Sn on Sb's site in Sr9La2Ge6Sb12Te6As2 [C2/c] (in the growth that favours it most) was studied in ML-r2SCAN+rVV10 with HSE06 band edges (remark: further charges may be stable), where its formation energy with Fermi level in mid gap equals 0.45 eV.
Interstitial Te in As2Te2S [C2/m] (in the growth that favours it most) was studied in ML-r2SCAN+rVV10 with HSE06 band edges (remark: further charges may be stable), where its formation energy with Fermi level in mid gap equals 1.69 eV.
S on Sb's site in Ba5Sb4 [Cmce] (in the growth that favours it most) was studied in ML-r2SCAN+rVV10 with HSE06 band edges (remark: further charges may be stable), where its formation energy with Fermi level in mid gap equals 0.68 eV.
B on Te's site in In2Al2GeTe4 [C2] (in the growth that favours it most) was studied in ML-r2SCAN+rVV10 with HSE06 band edges (remark: further charges may be stable), where its formation energy with Fermi level in mid gap equals 2.34 eV.
Se vacancy in SrCdZn2Se4 [I-42m] (in the growth that favours it most) was studied in ML-r2SCAN+rVV10 with HSE06 band edges (remark: further charges may be stable), where its formation energy with Fermi level in mid gap equals 1.45 eV.
Within an ML model of the study of a defect (r2SCAN+rVV10, against HSE06's band edges), interstitial Co in Ga2BiP [I-42d] (remark: further charges may be stable) is found to have a defect's formation energy in mid-gap, under the growth that favours it of 2.36 eV.
Within ML-r2SCAN with HSE06 band edges, a hydrogen interstitial defect in ordered Mg0.5Zn0.5Se0.5S0.5 [R3m, no. 160] (defect formation energy minimized over growth conditions) (remark: further charges may be stable) is found to have a formation energy with Fermi level in mid gap of 1.97 eV.
A hydrogen interstitial defect in RaIn4S7 [P21/c, no. 14] (defect formation energy minimized over growth conditions) was studied in ML-r2SCAN+rVV10 with HSE06 band edges (remark: further charges may be stable), where its formation energy with Fermi level in mid gap equals 0.73 eV.
Within ML-r2SCAN+rVV10 with HSE06 band edges, a sulfur substitutional on phosphorus in Ba3AlP3 [Ibam, no. 72] (defect formation energy minimized over growth conditions) (remark: further charges may be stable) is found to have a formation energy with Fermi level in mid gap of 0.17 eV.
Within ML-r2SCAN with HSE06 band edges, Sb on S's site in KBS3 [P21/c] (in the growth that favours it most) (remark: further charges may be stable) is found to have a formation energy with Fermi level in mid gap of 1.77 eV.
Within ML-r2SCAN+rVV10 with HSE06 band edges, a nitrogen substitutional on sulfur in ordered GeSe0.75S0.25 [P-1, no. 2] (defect formation energy minimized over growth conditions) (remark: further charges may be stable) is found to have a formation energy with Fermi level in mid gap of 1.77 eV.
Within ML-r2SCAN with HSE06 band edges, Sn on Te's site in SmCuTeS [Pbca] (in the growth that favours it most) (remark: further charges may be stable) is found to have a formation energy with Fermi level in mid gap of 1.97 eV.
A hydrogen substitutional on oxygen in pyrochlore Gd2Hf2O7 (defect formation energy minimized over growth conditions) was studied in ML-r2SCAN with HSE06 band edges (remark: further charges may be stable), where its formation energy with Fermi level in mid gap equals 0.07 eV.
Within an ML model of the study of a defect (r2SCAN, against HSE06's band edges), a hydrogen interstitial defect in CoAl7P8 [P3m1, no. 156] (remark: further charges may be stable) is found to have a defect's formation energy in mid-gap, under the growth that favours it of 1.15 eV.
Al on Mg's site in Mg3(BO3)2 [Pnnm] (in the growth that favours it most) was studied in ML-r2SCAN with HSE06 band edges (remark: further charges may be stable), where its formation energy with Fermi level in mid gap equals 0.26 eV.
Within ML-r2SCAN with HSE06 band edges, Te on Cd's site in CdTe [F-43m] (in the growth that favours it most) (remark: further charges may be stable) is found to have a formation energy with Fermi level in mid gap of 1.49 eV.
An iridium substitutional on sulfur in Ga2S3 [Cmc21, no. 36] (defect formation energy minimized over growth conditions) was studied in ML-r2SCAN+rVV10 with HSE06 band edges (remark: further charges may be stable), where its formation energy with Fermi level in mid gap equals 2.43 eV.
A sulfur vacancy in GeSn2S6 [C2/c, no. 15] was studied in an ML model of the study of a defect (r2SCAN, against HSE06's band edges) (remark: further charges may be stable), where its defect's formation energy in mid-gap, under the growth that favours it equals 0.70 eV.
Within ML-r2SCAN with HSE06 band edges, a lanthanum substitutional on barium in Ba2Y(CO3)2F3 [Pbcn, no. 60] (defect formation energy minimized over growth conditions) (remark: further charges may be stable) is found to have a formation energy with Fermi level in mid gap of 0.53 eV.
A cobalt interstitial defect in PrSBr [Pmmn, no. 59] was studied in an ML model of the study of a defect (r2SCAN+rVV10, against HSE06's band edges) (remark: further charges may be stable), where its defect's formation energy in mid-gap, under the growth that favours it equals 1.08 eV.
The nitrogen self-interstitial in CdGeN2 [Pna21, no. 33] (defect formation energy minimized over growth conditions) was studied in ML-r2SCAN with HSE06 band edges (remark: further charges may be stable), where its formation energy with Fermi level in mid gap equals 3.81 eV.
Within ML-r2SCAN+rVV10 with HSE06 band edges, Si on Ga's site in Ga3AlSb4 [P-43m] (in the growth that favours it most) (remark: further charges may be stable) is found to have a formation energy with Fermi level in mid gap of 0.78 eV.
Within ML-r2SCAN with HSE06 band edges, Mg on Al's site in CaAl2O4 [P21/c] (in the growth that favours it most) (remark: further charges may be stable) is found to have a formation energy with Fermi level in mid gap of 1.03 eV.
A chlorine substitutional on oxygen in In3PO4 [P63, no. 173] (defect formation energy minimized over growth conditions) was studied in ML-r2SCAN with HSE06 band edges (remark: further charges may be stable), where its formation energy with Fermi level in mid gap equals 1.90 eV.
Within an ML model of the study of a defect (r2SCAN, against HSE06's band edges), an arsenic substitutional on sulfur in ordered Ge0.5Si0.5S2 [I-4, no. 82] (remark: further charges may be stable) is found to have a defect's formation energy in mid-gap, under the growth that favours it of 1.44 eV.
A copper interstitial defect in TiSi3O8 [P21/c, no. 14] was studied in an ML model of the study of a defect (r2SCAN, against HSE06's band edges, with one trapped carrier's self-interaction removed) (remark: further charges may be stable), where its defect's formation energy in mid-gap, under the growth that favours it equals 0.79 eV.
Within ML-r2SCAN with HSE06 band edges, a hydrogen interstitial defect in K6Zr5Cu4O20 [Ccce, no. 68] (defect formation energy minimized over growth conditions) (remark: further charges may be stable) is found to have a formation energy with Fermi level in mid gap of 0.02 eV.
Within an ML model of the study of a defect (r2SCAN+rVV10, against HSE06's band edges, with one trapped carrier's self-interaction removed), a nitrogen substitutional on carbon in Si4CS6 [F-43m, no. 216] (remark: further charges may be stable) is found to have a defect's formation energy in mid-gap, under the growth that favours it of 0.25 eV.
Within ML-r2SCAN with HSE06 band edges, interstitial H in BaPbF6 [R-3] (in the growth that favours it most) (remark: further charges may be stable) is found to have a formation energy with Fermi level in mid gap of -0.07 eV.
Cu vacancy in Ag2CuVTe4 [P-42m] (in the growth that favours it most) was studied in ML-r2SCAN+rVV10 with HSE06 band edges (remark: further charges may be stable), where its formation energy with Fermi level in mid gap equals 0.30 eV.
A chlorine substitutional on oxygen in YP5O14 [C2/c, no. 15] (defect formation energy minimized over growth conditions) was studied in ML-r2SCAN with HSE06 band edges (remark: further charges may be stable), where its formation energy with Fermi level in mid gap equals 1.58 eV.
Within ML-r2SCAN with HSE06 band edges, a zinc interstitial defect in CaHf2O5 [Cmcm, no. 63] (defect formation energy minimized over growth conditions) (remark: further charges may be stable) is found to have a formation energy with Fermi level in mid gap of 0.38 eV.